Surrogate-model predictions

Fe(110)/PtCoO2(01−12) interface; estimated r2SCAN+rVV10 (remark: this method has passed no lab check, and failed one on pairs that react); interface separation energy: 3.41 J/m^2
BeS(111)A/CaZn2As2(0001) interface; estimated r2SCAN+rVV10; work of separation per unit area: 0.6 J/m^2
Cr(110)/Sb2Te3(0001) interface; estimated r2SCAN+rVV10 (remark: this method failed a lab check: work of separation); work of separation per unit area: 1.52 J/m^2
CrO2(110)/Sm2O2Te(101) interface; estimated r2SCAN+rVV10 (remark: this method failed a lab check: work of separation); work of separation per unit area: 1.52 J/m^2
Li3N(11-20)/TlAsS2(001) interface; estimated r2SCAN+rVV10; work of separation per unit area: 1.25 J/m^2
P63/mmc CaIn2P2(10-10) on F-43m ZnSe(110); estimated r2SCAN+rVV10; work of separation per unit area: 0.67 J/m^2
Na(110)/SrO(110) interface; estimated r2SCAN+rVV10 (remark: this method failed a lab check: a work of adhesion's change between two substrates); interface separation energy: 0.81 J/m^2
NdPt2(110)/cubic LaAlO3(110) interface; estimated r2SCAN+rVV10 (remark: this method failed a lab check: work of separation); work of separation per unit area: 1.74 J/m^2
Cu3Au(111)/SrGeTeO6(0001) interface; estimated r2SCAN+rVV10 (remark: this method failed a lab check: work of separation); work of separation per unit area: 0.48 J/m^2
Pb(111)/Sn-terminated Zr2SnC(0001) interface; estimated r2SCAN+rVV10 (remark: this method has passed no lab check, and failed one on pairs that react); interface separation energy: 1.55 J/m^2
P63/mmc Ti(10-11) on Pnnm OsSb2(010); estimated r2SCAN+rVV10 (remark: this method failed a lab check: work of separation); work of separation per unit area: 3.38 J/m^2
Fm-3m DyH2(111) on Fd-3m NdPt2(111); estimated r2SCAN+rVV10; work of separation per unit area: 2.16 J/m^2
BiSe2(10-1)/CaCl2(100) interface; estimated r2SCAN+rVV10; work of separation per unit area: 0.44 J/m^2
Ti3SiC2(0001)/Mg4Nb2O9(0001) interface; estimated r2SCAN+rVV10 (remark: this method failed a lab check: work of separation); work of separation per unit area: 3.09 J/m^2
PdCu3(110)/MgPd(110) interface; estimated r2SCAN+rVV10; work of separation per unit area: 2.97 J/m^2
Pd(001)/HfC(001) interface; estimated r2SCAN+rVV10 (remark: this method has passed no lab check, and failed one on pairs that react); interface separation energy: 3.15 J/m^2
Mo3Al2C(100)/Pb(100) interface; estimated r2SCAN+rVV10; work of separation per unit area: 2.07 J/m^2
Sn(110)/RbLaO2(0001) interface; estimated r2SCAN+rVV10 (remark: this method failed a lab check: work of separation); work of separation per unit area: 0.31 J/m^2
Ti6O(0001)/ZrSiSe(001) interface; estimated r2SCAN+rVV10; work of separation per unit area: 2.65 J/m^2
Nb3Te4(10-10)/Li3Sb(110) interface; estimated r2SCAN+rVV10 (remark: this method failed a lab check: work of separation); work of separation per unit area: 0.85 J/m^2
Zn(0001)/DyH2(111) interface; estimated r2SCAN+rVV10; work of separation per unit area: 1.5 J/m^2
P-62m SrAs(10-10) on Fm-3m CaS(100); estimated r2SCAN+rVV10; work of separation per unit area: 0.75 J/m^2
TiSe(10-10)/HfRu(100) interface; estimated r2SCAN+rVV10; work of separation per unit area: 2.78 J/m^2
Hf(10-10)/ZrH2(112) interface; estimated r2SCAN+rVV10; work of separation per unit area: 3.69 J/m^2